Output of a DFT surrogate for possibly hypothetical materials (not calculations).

Calculations on Ba2Sc2Te5 (Immm) with ML-r2SCAN meta-GGA yield a bulk modulus of 36 GPa.